Q: What does ML-DFT-r2SCAN give for Ba2SrCu2HgO6 (space group P4/mmm)?
A: The hole effective mass is 0.51 m0.

Task: estimate the ML-r2SCAN and r2SCAN+rVV10 result for Y3Am2Cr2W3N3O30 (space group Fmm2).
Answer: high-frequency relative permittivity 3.63

Task: estimate the ML-DFT-r2SCAN result for amorphous SiO2/HfO2 with an oxide layer of 50% Li and 50% Ga (remark: a learned potential made the glass; this method failed a lab check; the HfO2 is largely crystalline).
Answer: threshold-voltage change (ΔVTH) -0.520 V

Task: estimate the ML-r2SCAN+rVV10 result for R3m RbIO3 (11-20) grown on P42/mnm SnO2 (100) (remark: this method failed a lab check).
Answer: work of interfacial separation 0.72 J/m²

Q: What does ML-DFT-HSE06 give for P on Al's site in Rb2CuAlP2 (space group Ibam) (remark: further charges may be stable)?
A: The (+1/0) defect level above the top of the valence band is 0.55 eV.

Task: estimate the ML-r2SCAN+rVV10 result for the (01-12) face of Ba6YO7 (space group R-3).
Answer: surface energy σ 0.53 J/m²

Q: What does ML-DFT-r2SCAN give for Cu and Ag on each other's sites in Ag2Cu5 (space group I4/m) (charge: 0)?
A: The close anti-site pair energy is 0.04 eV.

Q: What does an ML model of the study of a defect (r2SCAN, against HSE06's band edges) give for H in an interstitial position in Ag2CuPS4 (space group I-4) (remark: further charges may be stable)?
A: The defect formation energy for a midgap Fermi level, minimized over the allowed atomic chemical potentials is 1.76 eV.

Task: estimate the ML-DFT-r2SCAN result for the (110) surface of Co3Ge2O7 (space group Pnnm).
Answer: surface energy σ 0.88 J/m²

Task: estimate the ML-DFT-r2SCAN result for Sr6AlAg48Au6 (space group Fmm2).
Answer: electron-phonon resistivity at 300 K 11.3 uOhm cm

Task: estimate the ML-DFT-r2SCAN result for the (110) surface of Sm2Zr2O7 (space group Fd-3m) (remark: 4f levels left out).
Answer: ionisation energy 5.50 eV

Q: What does ML-DFT-r2SCAN give for Nb12MoO33 (space group P1)?
A: The static dielectric constant is 37.4.

Task: estimate the ML-r2SCAN+rVV10 result for the (103) face of Y4ON3 (space group I4/mmm).
Answer: surface energy σ 1.70 J/m²

Task: estimate the ML-DFT-HSE06 result for AcMo6Se8 (space group R-3).
Answer: estimated VBM–CBM gap 0.00 eV

Task: estimate the ML-DFT-r2SCAN result for PdPt2Zn (space group P4/mmm).
Answer: bulk modulus B 211 GPa

Task: estimate the ML-DFT-r2SCAN result for paired Al-on-Y and Y-on-Al antisites in Y3AlSi5 (space group I41md) (charge: 0).
Answer: close anti-site pair energy 2.04 eV